Ca₃LaTe₄ (Pm3̄m) / ML-r2SCAN / bulk modulus: 45.1 GPa